Compound	Space group	Case	Functional	Remark	Result
Cmcm TaB(010) on F-43m GaAs(100), fit 2	-	-	ML-r²SCAN+rVV10 with HSE06 band edges	this method failed a lab check	barrier height Φ_Bn 0.88 eV
(0001)-oriented Sc₄PdAgBi₂ surface	R3̄m	-	ML-r2SCAN meta-GGA	-	work function φ 3.47 eV
Ga₃Cu₇Ni₂O₁₄	P3m1	-	ML-r²SCAN+U+rVV10	-	mean hole effective mass m_h* 3.9 m₀
Sc2ZrN2	R-3m	-	ML-r2SCAN meta-GGA	-	shear modulus G 64 GPa
monolayer ZrNCl on Cu3Au(111)	-	-	ML-r²SCAN+rVV10	-	rigid work of separation 0.35 J/m^2
Sr₇Zn₃	P6₃mc	-	ML-r2SCAN meta-GGA	-	predicted band gap E_g 0.00 eV
(101̄0)-oriented Nb₂InN surface	P6₃/mmc	-	ML-r2SCAN meta-GGA	-	OH adsorption energy using the regularized-restored SCAN (r²SCAN) functional -1.44 eV
SrNpSi₃Sb₂O₁₃	P2₁/m	Sr–Sb antisite pair, charge: 0	ML-r2SCAN meta-GGA	-	E_f (close antisite pair) 1.44 eV
amorphous Te₀.₄₃Si₀.₂₆Se₀.₁₆Ge₀.₁₅	-	-	an ML model of a learned potential	-	density ρ 4.21 g/cm3
amorphous S₀.₆₄Sb₀.₃₆	-	-	ML-r²SCAN+D3	a learned potential made the glass	formation energy E_f -0.20 eV per atom
Mn₂O(GeO₄)₂	Pnma	-	ML-r²SCAN+U	-	effective mass of a hole (m*_h) 7.0 m₀
amorphous B₀.₆₉Pb₀.₃₁Ox	-	-	ML-r²SCAN+rVV10	a learned potential made the glass	Young's modulus of elasticity 36.6 GPa